# Neural-network predictions

| Compound | Space group | Functional | Predicted band gap [eV] |
|---|---|---|---|
| triclinic La2YMgSiN5 | P-1 | ML-HSE06 hybrid DFT | 2.08 |
| Fr6Cs9Bi5Cl30 | P21/c | ML-HSE06 hybrid DFT | 4.30 |
| orthorhombic Ca2In2AlAs3Te | Cmce | ML-HSE06 hybrid DFT | 1.15 |
| Ce7Hg8MoIrRh7 | P4/nmm | ML-HSE06 hybrid DFT | 0.00 |
| monoclinic AlTa2O6 | Cm | ML-HSE06 hybrid DFT | 1.33 |
| triclinic Li9V15Sn2Se2O52 | P-1 | ML-HSE06 hybrid DFT | 3.74 |
| rhombohedral LiTi3S6 | R-3 | ML-HSE06 hybrid DFT | 0.00 |
| LaCd3As3 | P63/mmc | ML-HSE06 hybrid DFT | 0.93 |
| triclinic C12H16Cl4CuN2 | P-1 | ML-HSE06 hybrid DFT | 2.96 |
| rhombohedral FrRuF6 | R-3m | ML-HSE06 hybrid DFT | 3.96 |
| orthorhombic ZrHCl3 | Ima2 | ML-HSE06 hybrid DFT | 4.43 |
| cubic Al(N3)3 | Pm-3m | ML-DD-r2SCANH with spin-orbit coupling | 7.31 |
| trigonal BaSrCaBr6 | P-31c | ML-HSE06 hybrid DFT | 5.91 |
| triclinic Ir26H16F8P2 | P-1 | ML-HSE06 hybrid DFT | 0.04 |
| monoclinic KAlBi | P2_1/c | ML-HSE06 hybrid DFT | 0.73 |
| monoclinic Rh5IrSe8 | P2 | ML-HSE06 hybrid DFT | 0.00 |